Surrogate-model predictions for possibly hypothetical materials (not simulated directly).

According to ML-r2SCAN+rVV10, Ag2PTeSe4 (P1, no. 1) has an elastic shear modulus of 10.2 GPa.
At the ML-r2SCAN+rVV10 with HSE06 band edges level, P-4m2 InGaP2(100) [zincblende (110)] on P-3m1 SnS2(0001), fit 2 shows an Ev(InGaP2) - Ev(SnS2) of 1.64 eV.
At the ML-r²SCAN level, Sc2Mn3Ga (Ama2, no. 40) shows a ΔEf of -0.29 eV atom⁻¹.
According to ML-r2SCAN+rVV10, non-crystalline yttrium-hydrogen (77 at.% Y and 23 at.% H, mass density 2.521 g cm⁻³) (remark: a learned potential made the glass) has a Young modulus of 60 GPa.
At the ML-r2SCAN+rVV10 level, a neutral missing phosphorus atom (V_P) in Li3P11 (R3, no. 146) (P-rich) shows a defect formation energy of 1.17 eV.
At the ML-r2SCAN+rVV10 level, TiO(11-20) surface (R-3, no. 148) shows a work function φ of 3.50 eV.
At the ML-r²SCAN level, CPbO4 (I41/a, no. 88) shows a Tr(κL)/3 of the isotopically pure material at 300 K (BTE, r2SCAN functional) of 2.28 W/m·K.
At the ML-r2SCAN+rVV10 level, non-crystalline Zn-Ga-Hf-O (cation ratio Zn:Ga:Hf = 56:31:13) (remark: a learned potential made the glass) shows a Young modulus of 102 GPa.
According to ML-r²SCAN, Al2Fe6H (Fm-3m, no. 225) has an elastic shear modulus of 55 GPa.
According to ML-r2SCAN+rVV10 with HSE06 band edges, a missing tellurium atom (V_Te) in MgZnTe2 (R3m, no. 160) (remark: further charges may be stable) has an acceptor ionization energy (-1/0) of 1.93 eV.
At the ML-r²SCAN level, NaBa2La2AsS4 (C2/m, no. 12) shows an elastic shear modulus of 28.7 GPa.
At the ML-r²SCAN level, Ru2ZrB2 (P4/mbm, no. 127) shows an estimated energy gap of 0.00 eV.